Neural-network predictions for materials that may not exist (not calculations):

amorphous ZnTaTiOx (Zn:Ta:Ti = 89:6:5) by ML-r2SCAN (remark: a learned potential made the glass) -> static dielectric constant 14.3
monolayer PbI2 on Nb(110) by ML-r2SCAN+rVV10 with HSE06 band edges (remark: this method failed a lab check) -> electron barrier 1.08 eV
amorphous B0.64Hf0.36Ox by ML-r2SCAN+rVV10 (remark: a learned potential made the glass) -> density 5.05 g/cm³
Au8Cu2Ge (Immm, No. 71) by ML-r2SCAN -> shear modulus 20.5 GPa
Na4Sr2Cu6S7 (P1) by ML-r2SCAN and r2SCAN+rVV10 -> static permittivity 11.3
RbP2O3 (P21/c, No. 14) by ML-r2SCAN -> hole mass 5.3 m_e
Nb (Im-3m), dilute Fe solute by ML-r2SCAN -> heat of solution from its element 0.38 eV
amorphous Si0.53Mg0.23B0.13Ti0.11Ox by ML-r2SCAN+rVV10 (remark: a learned potential made the glass) -> Young's modulus 74 GPa
InRu3Sc4 (P4/mmm, No. 123) by ML-r2SCAN -> estimated band gap 0.00 eV
Ga8RhLa2 (P4/mmm, No. 123) by ML-r2SCAN -> phonon-limited resistivity at 300 K 32.1 μΩ cm
Zn3CaS4(110) surface (I-42m, No. 121) by ML-r2SCAN -> surface energy 0.45 J/m2
Ga2AsSb(110) covered by MoSi2 by ML-r2SCAN -> interface energy 1.75 J/m²
HgPd6Ta (P4/mmm, No. 123) by ML-r2SCAN -> bulk modulus 182 GPa
Au2Cu5Rh(100) surface (I4/mmm, No. 139) by ML-r2SCAN -> work function 4.70 eV
CdSe (P63/mmc, No. 194) by ML-DD-r2SCANH with spin-orbit coupling -> estimated band gap 0.99 eV
Cr(110) on TaC(110) (rock salt structure) by ML-r2SCAN+rVV10 (remark: this method failed a lab check) -> work of separation 4.69 J/m²